Estimated by a model fitted to DFT

Within ML-predicted r2SCAN+rVV10, P63/mmc Mg(0001) on Pnma Cr3C(001) is found to have a work per unit area to separate the interface into two free surfaces of 3 J/m^2.

the Fd-3m CoCr2O4 (110)/I4/mcm SrS2 (112) interface was studied in ML-predicted r2SCAN+rVV10, where its work per unit area to separate the interface into two free surfaces equals 1.4 J/m^2.

Within ML-predicted r2SCAN+rVV10, Cmcm BaPd(010) on Pm-3m FeCo(110) is found to have a work per unit area to separate the interface into two free surfaces of 1.7 J/m^2.

Within ML-predicted r2SCAN+rVV10, the P6/mmm HfB2 (11-20)/Pm-3n Nb3Sn (100) interface is found to have a work per unit area to separate the interface into two free surfaces of 4.8 J/m^2.

Im-3m Fe(110) on I4/mmm Sr2ZnN2(001) was studied in ML-predicted r2SCAN+rVV10 (remark: this method failed a lab check: work of separation), where its work per unit area to separate the interface into two free surfaces equals 1 J/m^2.

the P6_3/mmc PdTe (10-10)/I-42d CuAlSe2 (101) interface was studied in ML-predicted r2SCAN+rVV10 (remark: this method failed a lab check: work of separation), where its work per unit area to separate the interface into two free surfaces equals 0.5 J/m^2.

Within ML-predicted r2SCAN+rVV10, Y (0001) deposited on Fe2P-structured Pd2Si (11−21) (remark: this method has passed no lab check, and failed one on pairs that react) is found to have a reversible work per unit area to separate the interface into two free surfaces of 3.3 J/m^2.

the P-6m2 MoP (10-11)/P2_1/c As2S3 (010) interface was studied in ML-predicted r2SCAN+rVV10 (remark: this method failed a lab check: work of separation), where its work per unit area to separate the interface into two free surfaces equals 1.2 J/m^2.

Within ML-predicted r2SCAN+rVV10, Pm-3m ScPt(110) on P4/mbm Ta3B2(100) is found to have a work per unit area to separate the interface into two free surfaces of 3.5 J/m^2.

Within ML-predicted r2SCAN+rVV10, Pmn21 Ag3AsS4(010) on Fm-3m SnTe(111) is found to have a work per unit area to separate the interface into two free surfaces of 0.4 J/m^2.

Within ML-predicted r2SCAN+rVV10, the Cmcm ZrSi (010)/P4/nmm BiOI (001) interface (remark: this method failed a lab check: work of separation) is found to have a work per unit area to separate the interface into two free surfaces of 0.2 J/m^2.

the Fm-3m TiC (100)/I4/mmm Sr3Ti2O7 (001) interface was studied in ML-predicted r2SCAN+rVV10 (remark: this method failed a lab check: work of separation), where its work per unit area to separate the interface into two free surfaces equals 0.8 J/m^2.